Estimated by a model fitted to DFT

- monoclinic ZrO₂, vanadium hopping between interstitial positions, charge state +2: estimated hybrid DFT (HSE06) migration barrier 2.77 eV
- InGaAs2 in P-4m2, Ru migration by the interstitial mechanism, ordered zinc-blende, charge +2: estimated DFT (r2SCAN) migration barrier 0.85 eV
- cubic BN in F-43m, Cu-vacancy pair (Cuᵢ–V_N): ML-hybrid DFT (HSE06) (remark: shallow levels aren't counted) (-1/-2) defect level above the top of the valence band 5.55 eV
- monoclinic HfO2 in P21/c, Mn on Hf's site next to interstitial O: ML-estimated hybrid DFT (HSE06) complex binding energy (neutral defects, positive means attraction) 0.51 eV
- rhombohedral LaAlO₃, Sn hopping between interstitial positions, charge state 0: ML-hybrid DFT (HSE06) migration barrier 0.99 eV
- cubic diamond (C), interstitial vanadium complexed with Mg at a substitutional site: ML-hybrid DFT (HSE06) (remark: shallow levels aren't counted) (0/-1) defect level below the bottom of the conduction band 1.64 eV
- beta-Si₃N₄, Fe-Y pair (Feᵢ–Y_Si): ML-estimated hybrid DFT (HSE06) complex binding energy (Fermi level at the valence band maximum, positive means attraction) 1.48 eV
- zincblende Si₀.₅Ge₀.₅ in F-43m, Mn-S pair (Mnᵢ–S_Si), an ordered alloy: ML-predicted hybrid DFT (HSE06) complex binding energy ((S_Si–Mnᵢ)⁺² from S_Si⁺¹ + Mnᵢ⁺¹, positive means attraction) 0.38 eV